Ge4IrSe2Br2Cl18 (No. 1)
functional: ML-r2SCAN+rVV10
hole eff. mass: 14.8 m0

Zr5GeSn3 (No. 193), pair of Ge_Sn and Sn_Ge antisite defects, charge: 0
functional: ML-r²SCAN
energy cost of swapping two nearby atoms: 0.92 eV

Ti7Pd35Te12(0 0 1) (No. 139)
functional: ML-r²SCAN
WF: 4.55 eV

Ca2Au6Sb (No. 147)
functional: ML-PBEsol
electrical resistivity at 300 K: 37.3 micro-ohm cm

RbZrHgF7 (No. 53)
functional: ML-r²SCAN
estimated electronic band gap: 3.79 eV

SrBiO2Br(0 1 0) (No. 63), from the bulk band edges
functional: ML-r²SCAN
ionisation energy: 6.41 eV

film of Ge(111) (Fd-3m) on MnO2(101) (P42/mnm)
functional: ML-r2SCAN+rVV10
remark: this method failed a lab check
work of separation: 2.13 J/m2

Mo2Ni (P3m1), (10-13) surface
functional: ML-r²SCAN
WF: 4.41 eV

Ir(001) on PbWO4(001) (scheelite structure)
functional: ML-r2SCAN+rVV10
remark: this method failed a lab check
work of separation: 1.12 J/m2

SrSnxTi1−xO3 (x = 0.25)/BaxPb1−xSnO3 (x = 0.5) heterojunction, (001) orientation, at the in-plane lattice constant of Ba0.5Ca0.5HfO3
functional: an ML model of a dielectric-dependent hybrid + SOC
remark: this method failed a lab check
VBO (SrSn0.25Ti0.75O3 − Ba0.5Pb0.5SnO3): 0.17 eV

Mg2Zn (No. 147)
functional: ML-r²SCAN
shear modulus: 21.3 GPa

TiSe2/h-BN monolayer contact
functional: ML-r2SCAN+rVV10
work of adhesion W_adh for rigid separation: 0.26 J/m2

BaSiBi(0001) (No. 194)
functional: ML-r²SCAN
surface energy: 0.51 J/m2

Pmn21 Cu2ZnSiS4(010) on Pm-3m PbTiO3(110)
functional: ML-r2SCAN+rVV10 with HSE06 band edges
VBO (Cu2ZnSiS4 − PbTiO3): 1.29 eV

Mg3FeTa2O9(10-12) (No. 164)
functional: ML-r²SCAN
surface energy: 1.01 J/m2

La6Ge3TeS2 (C2/m)
functional: ML-r2SCAN+rVV10
estimated electronic band gap: 0.00 eV

Ga4GeO8 (No. 12), chlorine replacing oxygen
functional: ML-HSE06
remark: further charges may be stable
(0/+) donor level above the valence band: 4.06 eV

Ba4Si3GePd4Pt12 (P4/mmm)
functional: ML-r²SCAN
Drude plasma frequency: 2.97 eV

VS (Cmcm)
functional: ML-r2SCAN+rVV10
estimated electronic band gap: 1.14 eV

β-(AlxGa1−x)2O3 (x = 0.625)/β-(InxGa1−x)2O3 (x = 0.125) heterojunction, (−201) orientation, at the in-plane lattice constant of β-Al0.75Ga1.25O3
functional: an ML model of a dielectric-dependent hybrid + SOC
remark: this method failed a lab check
VBO (β-Al1.25Ga0.75O3 − β-In0.25Ga1.75O3): -0.48 eV

amorphous SiO2/HfO2 with an oxide layer of 50% Ga and 50% Sc
functional: ML-r²SCAN
remark: a learned potential made the glass; this method failed a lab check; the HfO2 is largely crystalline
Vth change: -0.034 V

amorphous Ti73Mg19Te8
functional: ML-r²SCAN
remark: a learned potential made the glass
E_form: 0.00 eV per atom

CaLaZn (No. 107)
functional: ML-r²SCAN
Drude plasma frequency: 3.10 eV

PrFe4In8(2 1 1) (No. 139)
functional: ML-r²SCAN
surface energy: 0.92 J/m2